Estimates, from a fitted model

ML-estimated static dielectric constant
Ag5BiTe2MoO13 19
CdBrI 10
Ba3Ca2Ta4O15 35
ScTa2AsO5 36
LiCaVO4 (Cmcm) 9
TiPb2SO6 75
HoSbSO6 13
Zr0.99Ba0.01O2 23
K3NaNi3F10 6.2
Co0.05Ni0.95Br2 5.7
CsNbZnO4 9
Na19Mn3NbSe12S3 9
NaZnMo0.6W0.4HO5 7.5
Cd3TeO6 13
Li2Mg(TeO4)2·2H2O 9
NaV4O10 14